Learned estimates of DFT results for possibly hypothetical materials

Within ML-r2SCAN meta-GGA, Ga3Al on amorphous HfO2 with 2 O/nm² between them (remark: a learned potential made the glass; this method failed a lab check) is found to have an effective work function of 3.87 eV. a Mo₃Al/amorphous Al₂O₃ stack was studied in ML-r2SCAN meta-GGA (remark: a learned potential made the glass; this method failed a lab check), where its effective work function equals 3.88 eV. Within ML-r2SCAN meta-GGA, a BaZr/amorphous SiO₂ stack (remark: a learned potential made the glass; this method failed a lab check) is found to have an effective work function of 2.80 eV. a Ti₃Mg/amorphous HfO₂ stack was studied in ML-r2SCAN meta-GGA (remark: a learned potential made the glass; this method failed a lab check), where its effective work function equals 3.39 eV.